According to ML-r2SCAN, amorphous Si80Sr20 oxide (remark: a learned potential made the glass) has a static relative permittivity of 5.87.